Estimates, from a fitted model

Table. ML-estimated elastic modulus E [gigapascals].
orthorhombic YbCr (Pnma), 58
hexagonal Bi₂NiMn₂ (P6₃mc), 58
TaGa2NbO8, 224
Zr2Cu2GaP, 201
hexagonal Ag₉AlLa₂ (P6/mmm), 70
Nb₂P₀.₂As₀.₈N, 304
Zn5Ge3, 91
GaRh3O, 198
NbCe0.8Co0.2Sn (F-43m), 114
Zr0.5Y0.5O1.926, 229
Mn₀.₇Ni₀.₃, 171
Sm2BaAl2O7, 239
V₂Ge₀.₇P₀.₃C, 287
Ru₀.₆₉Au₀.₃₁, 278
Ta₀.₄₉₄Hf₀.₅Mo₀.₀₀₀₂Nb₀.₀₀₅₈C₀.₉₆, 506
Hf₀.₅₄Nb₀.₄₆B₂, 560
ZrHf₄C₄N, 451
Dy₀.₂Tb₀.₈, 56
SnAs₃, 62
Mn2Rh, 189
NiCd₂, 83
Mn₀.₇₁W₀.₂₉C, 396
TaCa₃N₃, 141
Ti₀.₈Ta₀.₂C, 490
Hf₃TlH₉C₆, 46.3
Ti₆P₄C₇N₃, 241
Al₀.₂₁Fe₂CuSi₀.₇₉, 195
Fe2.23Si1.77N0.86, 303
Ni₂Ti, 225
cubic Sn₀.₉₂Ge₀.₀₈Si (Fm3̄m), 90
AuSi2, 129
HfC0.2418Ge0.7252, 207